Crystal	Space group	Functional	Result
Ta2V2Si2C3	C2/m	ML-r²SCAN	absolute value of the spin polarization at EF 1.1 %
Si6H10N2Na2O10S2Zn	P21/c	ML-r²SCAN+rVV10 shifted to the HSE06 gap	Δn at 589 nm 0.036